According to ML-r²SCAN, the selenium–gallium anti-site defect pair in ordered GaSe0.25S0.75 in R3m, No. 160 (charge: 0) has an energy to exchange two nearby atoms of 4.35 eV.
At the ML-r²SCAN level, Sr2LuOsO6 in P21/c, No. 14 shows a hole mass of 2.60 m_e.
According to ML-HSE06 + spin-orbit coupling, GaAs0.0625Sb0.9375/AlAs0.4375Sb0.5625 on AlAs0.75Sb0.25(001) (remark: this method failed a lab check) has a hole barrier from the first layer into the second of 0.83 eV.
At the ML-r²SCAN+rVV10 level, monolayer PtTe2 on PtTe shows a unrelaxed work of separation of 0.45 J/m².
At the ML-r²SCAN+rVV10 level, amorphous Ge0.21As0.41Te0.38 (remark: a learned potential made the glass) shows a Young's modulus of 24.5 GPa.
At the ML-r²SCAN+rVV10 level, the (310) surface of BaPb4S5 in Immm shows a surface energy of 0.39 J/m².
According to ML-r²SCAN+U, Co4CuAs4O15 in Pca21 has a formation energy of -1.37 eV per atom.
According to ML-HSE06 with spin-orbit coupling where it matters, over all directions, Fe5IrSi3O15 in P21/m, No. 11 (carriers: electrons) has a mean electron effective mass of 11.3 electron masses.
According to ML-r²SCAN+rVV10 with HSE06 band edges, La2Zr2O7(110) (Fd-3m) on a CuInSe2(110) (I-42d) substrate has a valence offset (film less substrate) of -2.41 eV.
According to ML-r²SCAN+rVV10 with HSE06 band edges, Na2HgO2(001) (I4/mmm) on a CdS(110) (F-43m) substrate has a valence offset (film less substrate) of 0.54 eV.
According to ML-r²SCAN+rVV10 with HSE06 band edges, the BaF2(111) (fluorite structure)/Co(0001) interface has an electron barrier of 3.29 eV.
According to ML-r²SCAN+rVV10, AgCd2GaS4(110) (Pmn21) on top of TiO2(100) (P42/mnm) (remark: this method failed a lab check) has a work of separation of 0.39 J/m².
According to ML-r²SCAN, Zr2TiPt4Sb4 in I-42m, No. 121 (remark: without LO-TO splitting) has a highest zone-center phonon frequency of 257 cm⁻¹.
At the ML-r²SCAN on a learned potential's paths level, Mg diffusion via vacancies in MgSiSe3 in R-3, No. 148 (ion charge: 2, path: the easiest) shows a migration barrier of 0.88 eV.
At the ML-r²SCAN+rVV10 level, CsLiMnS2 in I-4m2 shows a hole mass of 2.56 m_e.
At the ML-r²SCAN level, the (10-1) surface plane of ordered Ca1.5Ba0.5O3 in C2, No. 5 shows an ionization potential of 4.18 eV.